{"compound": "As3O7I", "space_group": "Cmmm", "method": "ML-DFT-r2SCAN", "hydrostatic bulk modulus [GPa]": 54}
{"compound": "MgHg3Se4", "space_group": "I-42m", "method": "ML-r2SCAN shifted to the HSE06 gap + spin-orbit coupling", "refractive index at 589 nm": 3.0}
{"compound": "Hf2WO6", "space_group": "P-1", "system": "at 300 K", "method": "ML-r2SCAN+U", "median speed (heat carriers) [km/s]": 3.1}
{"compound": "film of cubic SrO(100) on tetragonal PrOBr(001)", "method": "ML-r2SCAN+rVV10", "shortest distance across [Å]": 3.4}
{"compound": "Sr4Ca4FeAl3V4O24", "space_group": "P-43m", "method": "ML-DFT-r2SCAN", "magnetisation [T]": 0.00}
{"compound": "film of orthorhombic Ba2ZnAs2(110) on orthorhombic Pb2OClF(001)", "method": "ML-r2SCAN+rVV10", "interface dipole [eV]": -1.7}
{"compound": "InGa3O6", "space_group": "C2/c", "system": "Vac_O, in the growth that favours it most", "method": "ML-r2SCAN with HSE06 band edges", "remark": "further charges may be stable", "formation energy with Fermi level at valence band top (charge +2) [eV]": -4.4}
{"compound": "PdPr4Zn3", "space_group": "I4/mmm", "method": "ML-DFT-r2SCAN", "plasmonic quality −ε1/ε2 at 633 nm": 0.1}